Machine-learned estimates follow: all values approximate what the named method would give, and none is a calculation or measurement. Some random noise has been added.

For Bi occupying one Ge site directly beside the Ge monovacancy in GeO2 (P3121), ML-estimated HSE06 gives the binding energy (neutral pair relative to its separate neutral parts, positive if bound) as 6.17 eV.
For the interfacial segregation energy of Se occupying one Si site at the junction of amorphous Hf0.6Mg0.4O1.6 and Si(001) (remark: an idealized interface; a learned potential made the glass), ML-estimated r2SCAN yields -1.30 eV.
Using ML-estimated HSE06, we find that the complex binding energy (sum of the two neutral formation energies minus that of the neutral pair) for the nearest-neighbour configuration of N at an interstitial site and Sb substituting for S in bulk 2H-WS2 is 0.2 eV.
Applied to interstitial B in the first coordination shell of the Se_Ge substitutional defect in Ge (Fd-3m), ML-estimated HSE06 gives the binding energy (separated minus paired, all defects neutral) as 2.3 eV.
When a substitutional N atom at the interface of Si(110) with an overlayer of Y (hcp) (remark: an idealized interface) is treated with ML-estimated r2SCAN, the bulk-to-interface segregation energy is about -2.5 eV.
For the segregation energy (minimum dopant energy over interface sites minus its energy within the semiconductor) for Ga at a site normally held by Si at an interface site in the Hf4CuSi4/Si(001) stack (remark: an idealized interface), the ML-estimated r2SCAN value is -0.98 eV.
Applied to an overlayer of W(110) on polar orthorhombic hafnia-type ZrO2(110) with 0.91 ML of Cl at the buried interface (remark: not checked against measurements), ML-estimated r2SCAN gives the interfacial work of separation as 0.6 J/m².
Property: pairwise binding energy; system: the 1NN complex of a single Ti atom replacing Si with a single Bi atom replacing C in 4H-SiC (remark: all defects neutral); ML-estimated HSE06 value: 1.4 eV.
The pair binding energy (neutral charge states, negative if unbound) that ML-estimated HSE06 assigns to the nearest-neighbour configuration of Pd at an interstitial site and a single Ta atom replacing Si in SiGe, ordered as zinc blende (the real alloy is random) is 1.57 eV.
In the case of a pair of adjacent defects in germanium comprising Zn at a site normally held by Ge and B at an interstitial site, the pairing energy (isolated neutral defects minus neutral pair, positive if bound) from ML-estimated HSE06 is 1.53 eV.
ML-estimated r2SCAN predicts the dopant segregation energy for the Lu/Si(001) interface with the S_i defect (remark: an idealized interface) to be -5.3 eV.
ML-estimated HSE06 neutral-state binding energy for Cu on the Ge sublattice paired with substitutional F on the Si site at nearest-neighbour distance in SiGe, ordered as zinc blende (the real alloy is random): 2.02 eV.
Estimated segregation energy per dopant atom for an interstitial vanadium atom at the GdSi2/Si(110) interface (remark: an idealized interface) (ML-estimated r2SCAN): -3.06 eV.
Applied to one As atom in place of a host O atom as a nearest neighbour of one Sn atom in place of a host In atom in bixbyite In2O3, ML-estimated HSE06 gives the neutral-pair binding energy (positive when the pair is more stable than its separate neutral parts) as 0.3 eV.
Going by ML-estimated r2SCAN+rVV10, the work of separation after relaxation for a layer of Bi(0001) on a substrate of MgB-ended MgB2(10-14) (aluminium diboride structure) with F at a coverage of 2.00 ML sandwiched between them (remark: this method has passed no lab check, and failed one on pairs that react) should be about 0.46 J/m2.
